Task: estimate the ML-r²SCAN result for CuCd<sub>2</sub>GaSe<sub>4</sub> (space group I-42m, tetragonal).
Answer: direction-averaged phonon thermal conductivity of the isotopically pure crystal at 300 K from the Boltzmann transport equation with r2SCAN 4.0 W/m·K

Task: estimate the ML-r2SCAN+rVV10 result for amorphous silicon zirconium oxynitride (Zr/(Si+Zr) = 0.2, N/(N+O) = 0.65) (remark: a learned potential made the glass).
Answer: Young's modulus 171 GPa

Task: estimate the ML-r2SCAN+rVV10 with HSE06 band edges result for Pt(001) bonded to KBr(001).
Answer: n-type Schottky barrier 2.69 eV

Task: estimate the ML-r2SCAN+rVV10 with HSE06 band edges result for a ZrMo<sub>2</sub>(110) (Fd-3m)/Ga<sub>2</sub>O<sub>3</sub>(100) (C2/m) Schottky contact (remark: this method failed a lab check).
Answer: n-type Schottky barrier 0.12 eV